Predictions of a model fitted to DFT for possibly hypothetical materials.

Within ML-DFT-r2SCAN, MgLiAsO₄ (Cmcm) is found to have a transverse sound speed of 4.02 km/s.

C₆H₁₂N₂O₆Sb₂Zn₂(001) surface (P2₁/c) was studied in ML-r²SCAN+rVV10, where its filled surface states above valence top equals 0.352 eV.

Within ML-r²SCAN + SOC, ZrBa₂F₈ (C2/m) is found to have a valence spin splitting coefficient α of 0.0000 eV Å.

Zn₂PdBa₈ (C2/m) was studied in ML-DFT-r2SCAN, where its volume equals 47.9 Å³/atom.

Within ML-DFT-r2SCAN, Y₆SeO₁₂ (R3̄) is found to have a birefringence of 0.025.

As₂PtO₄ (Cmce) was studied in ML-r²SCAN+rVV10, where its magnetic moment equals 0.000 μB/atom.

Within ML-r²SCAN+U, Li4NiUO6 (P2) is found to have a largest spin moment within a sphere of 1.70 μB.

Pd₃AgSr (Cmcm) was studied in ML-DFT-r2SCAN, where its lowest plasma frequency equals 3.10 eV.

KMg2F5 (C2) was studied in ML-DFT-r2SCAN, where its mean longitudinal polar phonon equals 44.5 meV.

Within ML-DFT-r2SCAN, Ru₂YGeP (I4mm) is found to have a sunlight absorbed by an opaque piece of 49.9 %.

InSc6Br10 (P-1) was studied in ML-r²SCAN+rVV10, where its resistivity times mean free path along best axis equals 41.1 ×10⁻¹⁶ Ω m².

NiV₂NbF₁₈ (P1̄) was studied in ML-r²SCAN+rVV10 shifted to the HSE06 gap, where its onset of direct absorption at 1 per μm equals 3.00 eV.

Within ML-DFT-r2SCAN, HfZn2Cu5Si2Ge (P-3m1) is found to have an absorption of a small sphere in water (400 to 700 nm) of 13.1 μm²/μm³.

Within ML-r²SCAN+rVV10, NbSe₂Br₂ (P321) is found to have a Young's modulus of 35.1 GPa.

Within ML-DFT-r2SCAN, SnFe₄Sr₂Ge₃ (P4̄m2) is found to have an interband ε2 (0.75 eV) of 35.1.

Within ML-r²SCAN+rVV10, BPO₃ (P2₁/c) is found to have a highest longitudinal phonon frequency at gamma of 1498 cm-1.

Sn₆Ni₃ScY₂ (P6₃/mmc) was studied in ML-DFT-r2SCAN, where its reflectance (450 nm) equals 50.3 %.

Within ML-DFT-r2SCAN, Ti3Nb5Fe7 (R-3) is found to have a longitudinal sound speed of 5.64 km/s.

CaBa₂Sb₂ (Ibam) was studied in ML-r²SCAN+rVV10, where its elastic constant (C66) equals 14.2 GPa.

NbTaLi₆S₈ (P4̄m2) was studied in ML-r²SCAN+rVV10 shifted to the HSE06 gap, where its onset of direct absorption at 10 per μm equals 3.82 eV.

Y₅La₂ (C2/m) was studied in ML-DFT-r2SCAN, where its vibrational free energy (200 K) equals -22.9 meV/atom.

GaAlPtMg (F4̄3m) was studied in ML-DFT-r2SCAN, where its wavelength (dip in reflectance) equals 489 nm.

Within ML-r²SCAN+U shifted to the HSE06 gap, SrMoF6 (R-3) is found to have a refractive index at 589 nm (across c) of 1.51.

Within ML-DFT-r2SCAN, Ni9B4Au3 (P4/mnc) (remark: probably metallic, and in good metals electrons carry most of the heat) is found to have a minimum lattice thermal conductivity of 1.18 W/(m K).

Within ML-r²SCAN+rVV10, Cd₃Pr₂Sb₄ (Pnma) is found to have an absorption of a small sphere in water (700 to 1350 nm) of 3.00 μm²/μm³.

Within ML-DFT-r2SCAN, Ta4RhPb3 (I4/mmm) is found to have an interband ε2 (3 eV) of 16.4.

Cs₃SbO₄ (P2/c) was studied in ML-DFT-r2SCAN, where its vibrational free energy (1000 K) equals -388 meV/atom.

Ir₂NiMg₇O₁₂ (R32) was studied in ML-r²SCAN+U, where its vibrational free energy (1000 K) equals -189 meV/atom.

Within ML-DFT-r2SCAN, La4Pt (I41/amd) is found to have a highest plasma frequency of 2.41 eV.

Cs₂SiH₅PbF₃ (P6₃) was studied in ML-r²SCAN shifted to the HSE06 gap, where its refractive index at 589 nm equals 1.77.

SnMg₂OCl₆ (P2₁/c) was studied in ML-r²SCAN+rVV10 shifted to the HSE06 gap, where its onset of direct absorption at 1 per μm equals 4.56 eV.

Within ML-DFT-r2SCAN, TiSc₃Ag₃Se₈ (R3̄m) is found to have a hole mass (along c) of 0.76 m_e.